Surrogate-model predictions

ML-estimated r2SCAN meta-GGA run on GeO2 in P42/mnm, Sb migration by the vacancy mechanism, rutile, on Ge's site, paired with a vacancy of Ge, charge -3 finished: migration barrier = 3.19 eV
ML-predicted HSE06 hybrid DFT run on zinc oxide (ZnO), Ag_{Zn}-Ni_{i} finished: binding energy (positive if they attract) (Ag_Zn(0) + Ni_i(+2) → Ag_Zn–Ni_i(+2)) = 0.54 eV
surrogate HSE06 hybrid DFT run on orthorhombic yttrium fluoride in Pnma, diffusion of F-site As via F vacancies, q=-1 finished: migration barrier = 1.55 eV
ML-predicted HSE06 hybrid DFT run on baddeleyite-type hafnia, Lu_{Hf}-Ni_{i} (remark: shallow levels aren't counted) finished: transition level below conduction band (-1/-2) = 0.18 eV
surrogate HSE06 hybrid DFT run on ordered Hf0.5Zr0.5O2 in Pc, B_{Hf}-Ga_{Hf}, compositionally ordered alloy finished: binding energy (positive if they attract) (B_Hf(-3) + Ga_Hf(-1) → B_Hf–Ga_Hf(-4)) = 0.27 eV
ML-predicted HSE06 hybrid DFT run on c-indium(III) oxide, defect pair of a Ca dopant on an In site and a vanadium interstitial finished: binding energy (positive if they attract) (between neutral defects) = 2.95 eV
estimated HSE06 hybrid DFT run on anatase (titanium dioxide), N_{O}-N_{i} finished: binding energy (positive if they attract) (between neutral defects) = 1.74 eV
ML-estimated r2SCAN meta-GGA run on Ga2O3 in C2/m, Ar migration by the interstitial mechanism, β-phase, charge +2 finished: migration barrier = 0.81 eV